ML-DFT (r2SCAN) predicts that SrMgPN3 in Cmc21 has a static εr of 11.9.
ML-hybrid DFT (HSE06) predicts that Co2MnO4 in P4_2mc has a predicted band-gap energy of 2.22 eV.
ML-DFT (PBEsol) predicts that FeNb2Hf4Li2C3 in P4/mbm has a room-temperature resistivity of 46 micro-ohm cm.
ML-r²SCAN+rVV10 gives the monoclinic AlGa3N4(010) [wurtzite (11-20)]/tetragonal copper gallium diselenide (110) interface (remark: this method failed a lab check) a work of separation W_sep of 0.98 J/m².
ML-HSE06 + SOC predicts that the Ga0.0625In0.9375As–aluminum antimonide heterointerface, pseudomorphic on InP(001) (remark: this method failed a lab check) has a valence band offset ΔEv (positive if lower in the second layer) of -0.33 eV.
ML-r²SCAN+rVV10 gives hexagonal CdLiBO3 (at 300 kelvin) a lattice thermal conductivity κl in the absence of isotopic disorder of 7.0 W/mK.
an ML model of a dielectric-dependent hybrid + SOC gives the barium titanate–SrTi0.75Zr0.25O3 heterointerface, pseudomorphic on BaSn0.5Ge0.5O3(001) (remark: this method failed a lab check) a conduction band offset ΔEc (positive if lower in the first layer) of 0.23 eV.
ML-DFT (r2SCAN) predicts that Sr4SbAsH6O12 in Pca21 (remark: without LO-TO splitting) has a highest Γ-point phonon frequency of 3413 1/cm.
an ML model of a dielectric-dependent hybrid + SOC predicts that the β-Al1.25In0.25Ga0.5O3–β-Ga1.5Al0.5O3 heterointerface, pseudomorphic on β-Al0.25In0.25Ga1.5O3(010) (remark: this method failed a lab check) has a valence band offset ΔEv (positive if lower in the second layer) of -0.23 eV.
ML-DFT (r2SCAN) predicts that the interchange of one K atom and one Ba atom in Cu2KBa3O8 in Amm2 (charge: 0) has a formation energy of a close antisite pair of 0.15 eV.
ML-hybrid DFT (HSE06) gives the (001) surface of Ti2NbO2(SeO3)2Cl in P21 (from the bulk band edges) a VBM depth below vacuum of 7.74 eV.
ML-HSE06 + SOC gives the In0.25Ga0.75As0.75Sb0.25–AlSb0.5625As0.4375 heterointerface, pseudomorphic on InAs(001) (remark: this method failed a lab check) a valence band offset ΔEv (positive if lower in the second layer) of 0.36 eV.
ML-r²SCAN+rVV10 gives ReFr2Cl6(111) surface in Fm-3m a γ_surf of 0.16 J/m².
ML-DFT (r2SCAN) predicts that AgMgInF6 in P42nm has an electron effective mass m* of 0.53 mₑ.
ML-r²SCAN+rVV10 with HSE06 band edges predicts that P-3m1 MgCl2(0001) on F-43m ZnS(111)B, fit 3 has a valence band offset ΔEv (positive if lower in the substrate) of -3.56 eV.
ML-r²SCAN+rVV10 gives single-layer germanium monosulfide contacted by zirconium silicon telluride an unrelaxed separation energy per unit area of 0.29 J/m².
ML-r²SCANh gives AlCdAsSe in Pca2_1 (remark: without LO-TO splitting) a highest Γ-point phonon frequency of 374 1/cm.
ML-DFT (r2SCAN) predicts that Ir2Y3B3 in Pmm2 has a bare plasma frequency ωpl of 3.00 eV.
ML-DFT (r2SCAN) gives Al4Au2NiNa in P4/mmm a room-temperature resistivity of 9.2 micro-ohm cm.
ML-r²SCAN+rVV10 with HSE06 band edges gives rhombohedral thorium(IV) nitride (0001) grown on mullite-type Bi2Al4O9(010) a valence band offset ΔEv (positive if lower in the substrate) of 2.20 eV.
ML-r²SCAN on a learned potential's paths gives vacancy-mediated copper self-diffusion in Cu2MgY in Amm2 (path: the easiest) an activation energy for migration of 0.55 eV.
ML-DFT (r2SCAN) predicts that the interchange of one Ba atom and one Cu atom in CuBaO2 in P4/mmm (charge: 0) has a formation energy of a close antisite pair of 3.93 eV.
ML-DFT (r2SCAN) gives WRa3O6(01-12) surface in R-3 (from the bulk band edges) a VBM depth below vacuum of 3.84 eV.
ML-hybrid DFT (HSE06) gives an aluminum dopant on a magnesium site in ZnMgO2 in Pmc2_1 (remark: further charges may be stable) a (+1/0) CTL above the VBM of 3.84 eV.